Q: What does ML-HSE06 + SOC give for a Si<sub>1−x</sub>Ge<sub>x</sub> (x = 0.15625)/Si<sub>1−x</sub>Ge<sub>x</sub> (x = 0.5) heterostructure, strained to Si<sub>0.5625</sub>Ge<sub>0.4375</sub> (110) (remark: this method failed a lab check)?
A: The conduction band offset ΔE<sub>c</sub> (positive if lower in Si<sub>0.84375</sub>Ge<sub>0.15625</sub>) is 0.2 eV.

Task: estimate the ML-r²SCAN+rVV10 result for a-La–Ga–W–Si–O (20.4 at.% La, 10.8 at.% Ga, 4.1 at.% W, 1.9 at.% Si and 62.8 at.% O) (remark: a learned potential made the glass).
Answer: energy of formation from the elements -3.1 eV/atom